Note: every value here is a machine-learned estimate of the named method's result; none was calculated or measured. Some random noise has been added.

Entry for one Al atom in place of a host Ge atom at the buried interface of LaGa2-covered Ge(001) (remark: an idealized interface): surrogate r2SCAN energy of segregation (dopant at the optimal interface site minus dopant in the semiconductor) = about -0.6 eV.
For an overlayer of Rh(001) on Ti2N(111) (anti-rutile structure) with P at 2.3 atoms per nm² at the buried interface (remark: this method has passed no lab check, and failed one on pairs that react), the relaxed film-substrate work of separation at the surrogate r2SCAN+rVV10 level of theory is 3.98 J/m².
Checked the surrogate HSE06 binding energy (energy released when two neutral defects form a neutral pair) for the nearest-neighbour configuration of W occupying one Mo site and Ag at an interstitial site in bulk 2H-MoS2 and got 0.5 eV.
Within the surrogate r2SCAN approximation, the best-site segregation energy (interface minus semiconductor interior) for an interface between Ni5Ga3 (relaxed from COD 1523251) and Si(001) containing Se occupying one Si site (remark: an idealized interface) takes the value -1.5 eV.
Entry for an interstitial Mn atom at the interface that Si(001) forms with Zn (remark: an idealized interface): surrogate r2SCAN best-site segregation energy = -1.1 eV.
Method: surrogate r2SCAN; property: energy of segregation (dopant at the optimal interface site minus dopant in the semiconductor); structure: an interface between EuSi2 (ThSi2 type) and Ge(110) containing the Mo interstitial (remark: an idealized interface); value: -4.6 eV.
In this work, the defect binding energy (pair and separate parts all uncharged, positive means bound) for cubic BN containing Ge occupying one B site and a single Al interstitial as nearest neighbours at the surrogate HSE06 level is about 0.4 eV.
The surrogate HSE06 result for the pair binding energy (energy of the isolated neutral defects minus that of the neutral pair) of C at a site normally held by Se directly beside an adsorbed Hf atom in monolayer WSe2 is about 2.2 eV.
Surrogate HSE06 puts the pair binding strength (energy by which the neutral pair lies below its separate neutral constituents) for the nearest-neighbour configuration of the H_O substitutional defect and substitutional Ru on the Sc site in Sc2O3 at 0.5 eV.
What does surrogate HSE06 give for the complex binding energy (sum of the two neutral formation energies minus that of the neutral pair) of SnO2 containing the O_i defect and the Mo_i defect as nearest neighbours? 3.5 eV.
